ML-r2SCAN+U and HSE06 predicts that NaMo2As3O12 in C2 has a static dielectric constant of 10.5.
ML-r2SCAN+rVV10 predicts that a-Te0.47Si0.26Ge0.14Se0.13 (remark: a learned potential made the glass) has a formation energy of -0.03 eV/atom.
ML-r2SCAN predicts that amorphous silicon lanthanum magnesium oxynitride (Si0.84La0.09Mg0.07O1.234N0.434) (remark: a learned potential made the glass) has a formation energy of -2.43 eV/atom.
ML-HSE06 predicts that CaGeP2 in R-3m has an estimated band gap of 0.00 eV.
ML-r2SCAN gives Y3Cu2 in P4/mbm an estimated band gap of 0.00 eV.
ML-r2SCAN gives the (001) surface of Sc3MgCo2 in P4/mmm an adsorption energy of NH3 by r2SCAN of -0.90 eV.
ML-r2SCAN gives CuPtSr2P2 in P-6m2 a formation energy of -1.09 eV/atom.
ML-r2SCAN+U gives Na2NiCoV2O8 in P21/c an electron effective mass of 10.1 m_e.
ML-r2SCAN with hybrid band edges predicts that a-Nd0.9Nb0.1O1.6 on a GaN substrate (remark: a learned potential made the glass; this method failed a lab check; 4f levels left out) has an electron barrier of 1.48 eV.
an ML model of a dielectric-dependent hybrid with spin–orbit coupling gives the SrxCa1−xSnO3 (x = 0.5)–Ca0.5Pb0.5Sn0.25Ti0.75O3 heterointerface grown on PrScO3(001) (remark: this method failed a lab check) a hole barrier from the first layer into the second of -1.76 eV.
ML-r2SCAN with HSE06 band edges gives a substitutional gallium impurity at the magnesium site in ordered MgSiAs1.5P0.5 in C2 (remark: further charges may be stable) a transition level above valence band (0/-1) of 1.88 eV.
ML-r2SCAN+rVV10 with HSE06 band edges predicts that a cubic K2PtCl6(110)/cubic CdTe(110) stack has a valence offset (film less substrate) of -2.36 eV.
ML-r2SCAN with HSE06's shift gives amorphous N53Hf47 oxide (remark: a learned potential made the glass; this method failed a lab check) an estimated Tauc gap of 4.29 eV.
ML-r2SCAN predicts that InGaP2(001) contacted by TiGe2 has an interface energy of 0.66 J/m².
ML-r2SCAN on a learned potential's paths gives C_{i} diffusion in Tc2MoC2 in P-6m2 (path: the easiest) a migration barrier of 1.35 eV.
ML-r2SCAN+rVV10 predicts that the (0001) surface of Mg2In2Se5 in P-3m1 has a surface energy of 0.12 J/m2.
ML-r2SCAN with HSE06 band edges predicts that a substitutional erbium impurity at the indium site in SnIn2O5 in Cmcm (at the defect's most favorable μ limit) (remark: further charges may be stable) has a formation energy with Fermi level in mid gap of 0.24 eV.
ML-r2SCAN predicts that Ca4As4P2O19 in Pbca has a static dielectric constant of 8.5.
ML-r2SCAN gives Mg3YP3 in Fmm2 a static dielectric constant of 18.5.
ML-r2SCAN predicts that AgPd3Sc4 in R-3m has a shear modulus of 36.2 GPa.
ML-r2SCAN gives InCd in I4_1/a a formation energy of 0.03 eV/atom.
ML-r2SCAN with HSE06 band edges predicts that a vacancy on the strontium sublattice in WCr7Sr8O32 in P1 (remark: further charges may be stable) has a transition level above valence band (0/-1) of 1.31 eV.
ML-r2SCAN+rVV10 predicts that Cu2SrSiSe4 in Pnn2 (remark: without LO-TO splitting) has a highest zone-center phonon of 437 cm-1.
ML-r2SCAN predicts that Sb3Ti on amorphous HfO2 (remark: a learned potential made the glass) has a unrelaxed work of separation of 0.76 J/m².